Neural-network predictions for materials that may not exist (not simulated directly):

Compound  Space group  Case  Theory  Remark  Result
monoclinic SnI4  P21/c, monoclinic  Te_I  an ML model of the study of a defect (r2SCAN+rVV10, against HSE06's band edges)  further charges may be stable  defect formation energy (DFE) with EF at the center of the band gap, under defect-favoring growth conditions 1.18 eV
monoclinic AgInSeS  Cc, monoclinic  Sn_In, at the allowed chemical potentials that minimize its formation energy  ML-r2SCAN+rVV10 with HSE06 band edges  further charges may be stable  formation energy with the Fermi level at midgap 0.27 eV
orthorhombic ordered Mg0.5Zn0.5O  Pmc21, orthorhombic  Cl_O, at the allowed chemical potentials that minimize its formation energy  ML-r2SCAN with HSE06 band edges  further charges may be stable  formation energy with the Fermi level at midgap -0.01 eV
famatinite In0.25Ga0.75As  -  H_i  an ML model of the study of a defect (r2SCAN, against HSE06's band edges)  further charges may be stable  defect formation energy (DFE) with EF at the center of the band gap, under defect-favoring growth conditions 1.93 eV